Machine-learning estimates, not calculations

1. CuInS2(110) (I-42d) covered by MoN(10-10) (P63mc): surrogate r2SCAN+rVV10 (remark: this method failed a lab check: work of separation) W_sep 1.82 J m⁻²
2. WSe2(0001) (P63/mmc) covered by GaF3(01-12) (R-3c): surrogate r2SCAN+rVV10 W_sep 0.24 J m⁻²
3. Ni3Sn4(100) (C2/m) covered by CuS2(100) (Pa-3): surrogate r2SCAN+rVV10 W_sep 1.83 J m⁻²
4. BAs(110) (F-43m) covered by TaB(010) (Cmcm): surrogate r2SCAN+rVV10 (remark: this method failed a lab check: work of separation) W_sep 3.6 J m⁻²
5. I4/mcm CuAl2(101) on P21/c Ba2TiO4(001): surrogate r2SCAN+rVV10 (remark: this method failed a lab check: work of separation) W_sep 1 J m⁻²
6. ZnAs2(100) (P21/c) covered by LaPt2(100) (Fd-3m): surrogate r2SCAN+rVV10 (remark: this method failed a lab check: work of separation) W_sep 1.93 J m⁻²
7. LiGa(111) (Fd-3m) covered by Er(10-10) (P63/mmc): surrogate r2SCAN+rVV10 W_sep 1.8 J m⁻²
8. P-421c Pd4S(001) on P4/mmm FePt(001): surrogate r2SCAN+rVV10 W_sep 4.09 J m⁻²
9. LaBr3(10-10) (P63/m) covered by Os(0001) (P63/mmc): surrogate r2SCAN+rVV10 (remark: this method failed a lab check: work of separation) W_sep 0.46 J m⁻²
10. Rb2PtCl6(111) (Fm-3m) covered by Cu(111) (Fm-3m): surrogate r2SCAN+rVV10 (remark: this method failed a lab check: work of separation) W_sep 0.84 J m⁻²
11. Al(110) (Fm-3m) covered by WN(10-10) (P-6m2): surrogate r2SCAN+rVV10 W_sep 2.05 J m⁻²
12. Mo3Te4(10-11) (R-3) covered by TaN(100) (Fm-3m): surrogate r2SCAN+rVV10 W_sep 1.47 J m⁻²
13. NaLuS2(0001) (R-3m) covered by YGe(010) (Cmcm): surrogate r2SCAN+rVV10 (remark: this method failed a lab check: work of separation) W_sep 0.52 J m⁻²
14. TaO2(101) (P42/mnm) covered by Cu(100) (Fm-3m): surrogate r2SCAN+rVV10 W_sep 2 J m⁻²
15. SrMg2As2(10-11) (P-3m1) covered by BaTe3(100) (P-421m): surrogate r2SCAN+rVV10 W_sep 0.55 J m⁻²
16. ZnPdF6(0001) (R-3) covered by PtS2(0001) (P-3m1): surrogate r2SCAN+rVV10 W_sep 0.31 J m⁻²
17. Y5Ge3(10-10) (P63/mcm) covered by MgB2(10-11) (P6/mmm): surrogate r2SCAN+rVV10 W_sep 2.78 J m⁻²
18. BN(111)B (F-43m) covered by BaI2(001) (Pnma): surrogate r2SCAN+rVV10 W_sep 0.8 J m⁻²
19. Pd3S(001) (Cmcm) covered by Au(100) (Fm-3m): surrogate r2SCAN+rVV10 W_sep 2.33 J m⁻²
20. Co(0001)/CrB-structured NbB(111): surrogate r2SCAN+rVV10 (remark: this method has passed no lab check, and failed one on pairs that react) W_sep 4.48 J m⁻²
21. CrO2(100) (P42/mnm) covered by VN(100) (Fm-3m): surrogate r2SCAN+rVV10 W_sep 2.34 J m⁻²
22. BaO2(001) (I4/mmm) covered by KMgH3(100) (Pm-3m): surrogate r2SCAN+rVV10 W_sep 0.35 J m⁻²
23. Fm-3m Pt(100) on Fddd RuAl2(111): surrogate r2SCAN+rVV10 (remark: this method failed a lab check: work of separation) W_sep 4.65 J m⁻²
24. BeSe(100) (F-43m) covered by LaAlO3(10-14) (R-3c): surrogate r2SCAN+rVV10 W_sep 1.54 J m⁻²
25. Al(100) (Fm-3m) covered by MoSi2(001) (I4/mmm): surrogate r2SCAN+rVV10 W_sep 2.36 J m⁻²
26. I4/mmm Hf3Te2(001) on 4H SiC(11-20): surrogate r2SCAN+rVV10 (remark: this method failed a lab check: work of separation) W_sep 0.68 J m⁻²
27. Re(0001) (P63/mmc) covered by Pt3Si(11-1) (C2/m): surrogate r2SCAN+rVV10 W_sep 4.71 J m⁻²
28. P-31m CaSb2O6(10-11) on Pmn21 Cu2HgSiS4(010): surrogate r2SCAN+rVV10 W_sep 0.44 J m⁻²
29. P6/mmm YB2(10-10) on Cmce Ga(100): surrogate r2SCAN+rVV10 W_sep 2.8 J m⁻²
30. NiAl(110) (Pm-3m) covered by PdGa(100) (P213): surrogate r2SCAN+rVV10 W_sep 2.62 J m⁻²
31. Hf2Ge(101) (I4/mcm) covered by Cu(111) (Fm-3m): surrogate r2SCAN+rVV10 W_sep 3.2 J m⁻²
32. Pd(100) (Fm-3m) covered by Nb2AlC(10-10) (P63/mmc): surrogate r2SCAN+rVV10 W_sep 3.55 J m⁻²